Properties predicted by machine learning

[ML-r2SCAN meta-GGA] HfTaGa2Ge4 in P4mm: estimated band gap = 0.00 eV
[ML-r2SCAN meta-GGA] Ba6ScAl4IrO15 in Pc, monoclinic: estimated band gap = 2.07 eV